These calculated values have been blurred a little, so none is exact

Compound	Space group	Case	Method	Result
α-Al2O3	R-3c	N on the O site	approximate HSE06	+1/0 level relative to the VBM 1.04 eV
HfO2	Pca21	N substituting for O next to Y replacing a Hf atom	approximate HSE06	binding energy (positive if they attract) (Fermi level at the conduction band's bottom) -0.47 eV